Compound  Space group  Functional  Estimated bandgap energy [eV]
Sc5InTe2Se7  R3m  ML-DD-r2SCANH with spin-orbit coupling  1.1